Estimated by a model fitted to DFT

ML-estimated r2SCAN+rVV10 predicts that SiTe2 (0001) [P-3m1] covered by TaS3 (10-1) [P2_1/m] has a work of separation per unit area of 0.23 J/m².
ML-estimated r2SCAN+rVV10 predicts that P63/mmc BN(0001) on P4/nmm PbBrF(001) has a work of separation per unit area of 0.26 J/m².
ML-estimated r2SCAN+rVV10 predicts that ScPt3 (110) [Pm-3m] covered by Nb3Si2 (110) [P4/mbm] has a work of separation per unit area of 5.36 J/m².
ML-estimated r2SCAN+rVV10 gives Ni2B (112) (CuAl2 type) covered by AgMg (110) (remark: this method has passed no lab check, and failed one on pairs that react) an interface separation energy of 2.97 J/m².
ML-estimated r2SCAN+rVV10 predicts that CuAu3 (111) [Pm-3m] covered by YAg (111) [Pm-3m] has a work of separation per unit area of 3.25 J/m².
ML-estimated r2SCAN+rVV10 gives Ag2BaSnS4 (010) [I222] covered by Bi2O2Se (112) [I4/mmm] a work of separation per unit area of 0.4 J/m².
ML-estimated r2SCAN+rVV10 gives Pnma SrNbO3(010) on F-43m AlP(100) (remark: this method failed a lab check: work of separation) a work of separation per unit area of 2.12 J/m².
ML-estimated r2SCAN+rVV10 gives MnS (100) [Fm-3m] covered by TbMg (100) [Pm-3m] (remark: this method failed a lab check: work of separation) a work of separation per unit area of 2.14 J/m².
ML-estimated r2SCAN+rVV10 predicts that Cu2CdGeTe4 (110) [I-42m] covered by BN (110) [F-43m] has a work of separation per unit area of 0.43 J/m².
ML-estimated r2SCAN+rVV10 gives YbIn (111) [Pm-3m] covered by TaN (10-10) [P-6m2] a work of separation per unit area of 1.67 J/m².
ML-estimated r2SCAN+rVV10 predicts that PtAs2 (110) [Pa-3] covered by TiRu (110) [Pm-3m] (remark: this method failed a lab check: work of separation) has a work of separation per unit area of 3.52 J/m².
ML-estimated r2SCAN+rVV10 predicts that Fm-3m LaMg3(100) on Fm-3m PtIn2(111) has a work of separation per unit area of 2.04 J/m².
ML-estimated r2SCAN+rVV10 predicts that R-3m B6O(0001) on R-3c LaAlO3(0001) has a work of separation per unit area of 2.92 J/m².
ML-estimated r2SCAN+rVV10 predicts that Im-3m Fe(100) on P-62m TaN(11-20) has a work of separation per unit area of 3.26 J/m².
ML-estimated r2SCAN+rVV10 predicts that CsAu (100) [Pm-3m] covered by TiN (100) [Fm-3m] (remark: this method failed a lab check: work of separation) has a work of separation per unit area of 0.68 J/m².
ML-estimated r2SCAN+rVV10 gives HoTl (110) [Pm-3m] covered by NbP (103) [I4_1md] a work of separation per unit area of 2.3 J/m².
ML-estimated r2SCAN+rVV10 predicts that Pm-3m SrHg(100) on P42/mnm CoGa3(100) has a work of separation per unit area of 2.05 J/m².
ML-estimated r2SCAN+rVV10 gives Ag5SbS4 (110) [Cmc2_1] covered by TaO2 (110) [P4_2/mnm] (remark: this method failed a lab check: work of separation) a work of separation per unit area of 1.03 J/m².
ML-estimated r2SCAN+rVV10 predicts that I4/mmm TiGa3(101) on Fm-3m Cu(111) has a work of separation per unit area of 2.91 J/m².
ML-estimated r2SCAN+rVV10 predicts that Pm-3m TiRu(110) on Pbcn Mo2C(101) has a work of separation per unit area of 4.5 J/m².
ML-estimated r2SCAN+rVV10 predicts that Ru (10-10) [P6_3/mmc] covered by CoSn (10-10) [P6/mmm] has a work of separation per unit area of 4.64 J/m².
ML-estimated r2SCAN+rVV10 gives AlInP2 (001) [P-4m2] [zincblende (100)] covered by Al2O3 (100) [C2/m] a work of separation per unit area of 0.5 J/m².
ML-estimated r2SCAN+rVV10 predicts that Mo (110) [Im-3m] covered by FeAl6 (100) [Cmcm] has a work of separation per unit area of 4.05 J/m².
ML-estimated r2SCAN+rVV10 gives MgPd (110) [Pm-3m] covered by HfRu (100) [Pm-3m] a work of separation per unit area of 3.25 J/m².
ML-estimated r2SCAN+rVV10 gives Mo5Ge3 (100) [I4/mcm] covered by PdCoO2 (0001) [R-3m] a work of separation per unit area of 3.88 J/m².
ML-estimated r2SCAN+rVV10 gives ZrSi2 (021) [Cmcm] covered by Ni3C (11-23) [R-3c] a work of separation per unit area of 4.06 J/m².
ML-estimated r2SCAN+rVV10 gives Cmcm CaTi2O4(021) on I4122 CdAs2(110) (remark: this method failed a lab check: work of separation) a work of separation per unit area of 1.86 J/m².
ML-estimated r2SCAN+rVV10 predicts that ZnTiO3 (0001) [R-3] covered by CrO2 (101) [P4_2/mnm] (remark: this method failed a lab check: work of separation) has a work of separation per unit area of 1.1 J/m².
ML-estimated r2SCAN+rVV10 gives GaN (10-10) [P6_3mc] covered by YSi2 (001) [I4_1/amd] (remark: this method failed a lab check: work of separation) a work of separation per unit area of 1.86 J/m².
ML-estimated r2SCAN+rVV10 predicts that RbSmSe2 (10-14) [R-3m] covered by ZrW2 (110) [Fd-3m] (remark: this method failed a lab check: work of separation) has a work of separation per unit area of 1.77 J/m².
ML-estimated r2SCAN+rVV10 predicts that Pnnm Zr2Se(010) on Pm-3m TiTc(111) has a work of separation per unit area of 3.68 J/m².
ML-estimated r2SCAN+rVV10 gives Mg (10-10) [P6_3/mmc] covered by PtSi (101) [Pnma] a work of separation per unit area of 2.44 J/m².